Properties predicted by machine learning for materials that may not exist

We ran ML-r²SCAN+rVV10 with HSE06 band edges on HfSe2 monolayer supported on IrTe2 (remark: this method failed a lab check) and found that its electron barrier is 0.30 eV.
We ran ML-DFT-r2SCAN on monoclinic NaSrAlSe2O9 [#12] and found that its formation energy is -1.81 eV/atom.